Machine-learning estimates, not calculations

crystal, symmetry, system, theory, result
4H-SiC, P63mc, Ag on C's site next to N on C's site, ML-estimated HSE06, binding energy (positive if they attract) (Ag_C(-1) + N_C(+1) → Ag_C–N_C(0)) 1.08 eV
o-HfO2, Pca2_1, Fe–O complex (Fe_Hf–O_Hf), ML-estimated HSE06, binding energy (positive if they attract) (Fe_Hf(+1) + O_Hf(+2) → Fe_Hf–O_Hf(+3)) 0.13 eV
GaN, -, Be–Na complex (Be_Ga–Na_Ga), ML-HSE06, binding energy (positive if they attract) (Be_Ga(-1) + Na_Ga(-2) → Be_Ga–Na_Ga(-3)) -0.79 eV